Surrogate-model predictions

## P4/mbm Ta3B2(111) on I4/mcm CoSn2(110)
ML-estimated r2SCAN+rVV10 results
work of separation: 3.49 J m⁻²

## body-centered tetragonal In (110)/tetragonal TaTe4 (100) interface
ML-estimated r2SCAN+rVV10 results
work of separation: 0.72 J m⁻²

## bcc Nb (110)/tetragonal Ba3TiS5 (001) interface
ML-estimated r2SCAN+rVV10 results
remark: this method failed a lab check: work of separation
work of separation: 1.3 J m⁻²

## Fm-3m TiC(100) on Pnma YCuS2(100)
ML-estimated r2SCAN+rVV10 results
remark: this method failed a lab check: work of separation
work of separation: 0.62 J m⁻²

## rock-salt NiO (100)/tetragonal RbN3 (112) interface
ML-estimated r2SCAN+rVV10 results
work of separation: 0.69 J m⁻²

## tetragonal Ta4N5 (001)/half-Heusler LiZnN (100) interface
ML-estimated r2SCAN+rVV10 results
remark: this method failed a lab check: work of separation
work of separation: 2.45 J m⁻²

## trigonal TiSe2 (0001)/fcc Ni (111) interface
ML-estimated r2SCAN+rVV10 results
work of separation: 1.6 J m⁻²

## orthorhombic PtGe (011)/bcc Ta (110) interface
ML-estimated r2SCAN+rVV10 results
work of separation: 3.68 J m⁻²

## Pm-3m BaSnO3(110) on Fm-3m YN(100)
ML-estimated r2SCAN+rVV10 results
work of separation: 1.32 J m⁻²

## rock-salt NdSb (100)/rhombohedral Ba2NF (10-14) interface
ML-estimated r2SCAN+rVV10 results
remark: this method failed a lab check: work of separation
work of separation: 0.74 J m⁻²

## W(110) on NaCl(110) (rock salt structure)
ML-estimated r2SCAN+rVV10 results
remark: this method failed a lab check: a work of adhesion's change between two substrates
work of separation: 0.64 J m⁻²

## Cmcm YSi(001) on P4/mmm PdHg(111)
ML-estimated r2SCAN+rVV10 results
work of separation: 2.65 J m⁻²

## fcc Ni (111)/cubic CsAu (110) interface
ML-estimated r2SCAN+rVV10 results
remark: this method failed a lab check: work of separation
work of separation: 1.33 J m⁻²

## tetragonal CrO2 (101)/tetragonal Sn (101) interface
ML-estimated r2SCAN+rVV10 results
work of separation: 1.19 J m⁻²

## fcc Rh (111)/cubic Na2Se (111) interface
ML-estimated r2SCAN+rVV10 results
remark: this method failed a lab check: work of separation
work of separation: 0.84 J m⁻²

## cubic HfN (100)/tetragonal ZnGeAs2 (110) interface
ML-estimated r2SCAN+rVV10 results
remark: this method failed a lab check: work of separation
work of separation: 1.8 J m⁻²